crystal & space group & functional & reflectance at a wavelength of 650 nm [%] \\
\hline
Os$_2$Y$_2$Ge$_3$ & Cmcm & ML-r2SCAN & 44.8 \\
Sr$_3$YAl$_8$ & R3m & ML-r2SCAN & 56.7 \\
Sr3Al10Ni4AgPd3 & I212121 & ML-r2SCAN & 57.3 \\
Zr$_2$Mn$_3$Ni$_2$AgMo & P3m1 & ML-r2SCAN & 57.1 \\
Sr$_2$Ag$_4$ZnAl$_3$ & P$\bar{4}$m2 & ML-r2SCAN & 73.9 \\
YAl$_{10}$Ga$_6$Ni$_6$Ru$_2$ & P2$_1$/m & ML-r2SCAN & 50.1 \\
InAl$_2$Pd$_2$ & P4/mbm & ML-r2SCAN & 65.9 \\
YZrFe$_3$Rh$_6$ & P4/nmm & ML-r2SCAN & 58.7 \\